Na9Ti7Mn2Ag3Se15S6 (space group R3m, rhombohedral) by ML-r2SCAN shifted to the HSE06 gap => real part of the refractive index for E ∥ c at 589 nm 2.93